formula  method  γ_int [J/m²]
TiP on diamond(001)  ML-DFT (r2SCAN)  4.0
SiGe (001)/Sn interface  ML-DFT (r2SCAN)  0.5